melt-quenched amorphous Na-Se-W-As (30 at.% Se, 19 at.% W and 7 at.% As, balance Na) was studied in ML-r2SCAN+rVV10 (remark: a learned potential made the glass), where its formation energy equals -0.6 eV per atom.
Within ML-DFT-r2SCAN, O in Ag at 650 K is found to have a grain boundary segregation free energy of -0.3 eV.
melt-quenched amorphous Si-Ta-H (40 at.% Ta and 9 at.% H, balance Si, 2.384 g/cc) was studied in ML-r2SCAN+rVV10 (remark: a learned potential made the glass), where its Young's modulus (Y) equals 175 GPa.
amorphous La8As9Se64S19 was studied in ML-r2SCAN with HSE06's shift (remark: a learned potential made the glass; this method failed a lab check), where its predicted optical band gap (Tauc) equals 1.6 eV.
the BaTi₀.₇₅Zr₀.₂₅O₃/BaZrO₃ interface, strained to Ba₀.₅Sr₀.₅Hf₀.₂₅Sn₀.₇₅O₃ (001) was studied in an ML model of a dielectric-dependent hybrid + SOC (remark: this method failed a lab check), where its CBM of BaZrO₃ relative to BaZr₀.₂₅Ti₀.₇₅O₃ equals 1.5 eV.
A neutral molybdenum monovacancy (V_Mo) in tetragonal Ir4 Mo5 Ni1 (P4/mmm) (under molybdenum-rich conditions) was studied in ML-DFT-r2SCAN, where its E_form equals 2.7 eV.
Within ML-HSE06 + SOC, GaAs0.5625Sb0.4375/In0.9375Ga0.0625P on AlAs0.375Sb0.625(001) (remark: this method failed a lab check) is found to have a VBM of GaAs₀.₅₆₂₅Sb₀.₄₃₇₅ relative to In₀.₉₃₇₅Ga₀.₀₆₂₅P of 0.7 eV.
Within ML-r2SCAN+rVV10 with HSE06 band edges, the Sn(100)/olivine-structured Mg₂SiO₄(100) interface is found to have a Φ_Bn of 3.5 eV.